Estimates for ideal, clean interfaces

compound, method, remark, W_sep [J/m²]
nickel(111) (Fm-3m)/HoHg(110) (Pm-3m) interface, ML-estimated r2SCAN+rVV10, -, 3.1
Pnma Pt2Ge3(201) on R-3m Pt2Te3(0001), ML-estimated r2SCAN+rVV10, -, 0.8
nickel monosilicide (001) (Pnma)/CaTa4O11(10-12) (P6322) interface, ML-estimated r2SCAN+rVV10, this method failed a lab check: work of separation, 1.9
tantalum(110) (Im-3m)/Ti5Si4(101) (P41212) interface, ML-estimated r2SCAN+rVV10, -, 4.2
HoRh(110) (Pm-3m)/MgSe2(110) (Pa-3) interface, ML-estimated r2SCAN+rVV10, this method failed a lab check: work of separation, 2.5
SrHg(100) (Pm-3m)/MgAg(110) (Pm-3m) interface, ML-estimated r2SCAN+rVV10, -, 1.6
titanium dioxide (101) (I41/amd)/iron diarsenide (010) (Pnnm) interface, ML-estimated r2SCAN+rVV10, -, 0.6
iron platinum (001) (P4/mmm)/SrHg(110) (Pm-3m) interface, ML-estimated r2SCAN+rVV10, -, 2.5
P-3m1 TiSe2(0001) on Pnma LaGaO3(110), ML-estimated r2SCAN+rVV10, this method failed a lab check: work of separation, 0.3
chromium aluminum carbide (10-10) (P63/mmc)/Hf2Ge(101) (I4/mcm) interface, ML-estimated r2SCAN+rVV10, -, 2.6
aluminum(001) in contact with potassium tantalate (110), ML-estimated r2SCAN+rVV10, this method failed a lab check: a work of adhesion's change between two substrates, 1.1
HfRu(111) (Pm-3m)/Cu3Al(100) (Pmmn) interface, ML-estimated r2SCAN+rVV10, -, 3.8